Calculated results with some random noise added

When the $\mathrm{P_{Ge}}$–$\mathrm{H_{i}}$ pair in Ge is calculated with approximate hybrid DFT (HSE06) (remark: at or just beyond a band edge in HSE06), the transition level below conduction band (+2/0) is 0.73 eV.

We ran approximate hybrid DFT (HSE06) on the $\mathrm{Y_{Al}}$–$\mathrm{Zn_{Al}}$ pair in AlN and found that its transition level below conduction band (+1/0) is 5.34 eV.

We ran approximate hybrid DFT (HSE06) on the $\mathrm{F_{O}}$–$\mathrm{O_{i}}$ pair in ordered Hf$_{0.5}$Zr$_{0.5}$O$_2$ in Pc (alloy in an ordered configuration) (remark: the host may rearrange around F_O–O_i(+1); F_O–O_i(-1) has rearranged away from the named sites) and found that its transition level below conduction band (+1/-1) is 3.3 eV.

We ran approximate hybrid DFT (HSE06) on the $\mathrm{B_{Ga}}$–$\mathrm{F_{N}}$ pair in GaN and found that its transition level below conduction band (+2/0) is 0.32 eV.